Machine-learning estimates for real and hypothetical materials (not first-principles results):

With ML-r2SCAN+rVV10 with HSE06 band edges, we obtain for P4/nmm LaOF(001) on Pm-3m SrSnO3(100), fit 2 a conduction offset (film less substrate) of 3.9 eV.